{"compound": "TiAl (101) in contact with baddeleyite-type HfO₂ (−111)", "method": "ML-r2SCAN+rVV10", "remark": "this method failed a lab check", "work of adhesion (at most twice the metal's surface energy) [J/m²]": 1.70}
{"compound": "Bi (0001) in contact with CdF₂ (111)", "method": "ML-r2SCAN+rVV10", "remark": "this method failed a lab check", "work of adhesion (at most twice the metal's surface energy) [J/m²]": 0.369}
{"compound": "Cr (110) in contact with MoN (10−10)", "method": "ML-r2SCAN+rVV10", "remark": "this method failed a lab check", "work of adhesion (at most twice the metal's surface energy) [J/m²]": 3.72}
{"compound": "Cr (110) in contact with MgWO₄ (010)", "method": "ML-r2SCAN+rVV10", "remark": "this method failed a lab check", "work of adhesion (at most twice the metal's surface energy) [J/m²]": 1.33}
{"compound": "RuAl (110) in contact with α-silicon nitride-type Si₃N₄ (10−10)", "method": "ML-r2SCAN+rVV10", "remark": "this method failed a lab check", "work of adhesion (at most twice the metal's surface energy) [J/m²]": 2.69}
{"compound": "Ba (110) in contact with C54-type TiSi₂ (001)", "method": "ML-r2SCAN+rVV10", "remark": "this method failed a lab check", "work of adhesion (at most twice the metal's surface energy) [J/m²]": 0.78}
{"compound": "Ti (0001) in contact with WO₃ (001)", "method": "ML-r2SCAN+rVV10", "remark": "this method failed a lab check", "work of adhesion (at most twice the metal's surface energy) [J/m²]": 3.15}
{"compound": "Pb (111) in contact with rutile-type TiO₂ (100)", "method": "ML-r2SCAN+rVV10", "remark": "this method failed a lab check", "work of adhesion (at most twice the metal's surface energy) [J/m²]": 0.405}
{"compound": "Sc(0001) on HfC(001) (rock salt structure)", "method": "ML-r2SCAN+rVV10", "remark": "this method failed a lab check", "work of adhesion (at most twice the metal's surface energy) [J/m²]": 2.88}
{"compound": "Hf (0001) in contact with Sr-terminated SrHfO₃ (101)", "method": "ML-r2SCAN+rVV10", "remark": "this method failed a lab check", "work of adhesion (at most twice the metal's surface energy) [J/m²]": 1.44}
{"compound": "W(110) on TaSi2(0001) (C40 structure)", "method": "ML-r2SCAN+rVV10", "remark": "this method failed a lab check", "work of adhesion (at most twice the metal's surface energy) [J/m²]": 5.4}
{"compound": "CuPd (110) in contact with WB (110)", "method": "ML-r2SCAN+rVV10", "remark": "this method failed a lab check", "work of adhesion (at most twice the metal's surface energy) [J/m²]": 3.69}
{"compound": "CuZn (110) in contact with OsB₂ (110)", "method": "ML-r2SCAN+rVV10", "remark": "this method failed a lab check", "work of adhesion (at most twice the metal's surface energy) [J/m²]": 3.16}
{"compound": "V(110) on BN(0001) (layered boron nitride structure)", "method": "ML-r2SCAN+rVV10", "remark": "this method failed a lab check", "work of adhesion (at most twice the metal's surface energy) [J/m²]": 0.89}
{"compound": "Al₃Sc (111) in contact with Ta₂O₅ (111)", "method": "ML-r2SCAN+rVV10", "remark": "this method failed a lab check", "work of adhesion (at most twice the metal's surface energy) [J/m²]": 1.23}
{"compound": "Ir (001) in contact with β-silicon nitride-type Si₃N₄ (0001)", "method": "ML-r2SCAN+rVV10", "remark": "this method failed a lab check", "work of adhesion (at most twice the metal's surface energy) [J/m²]": 2.78}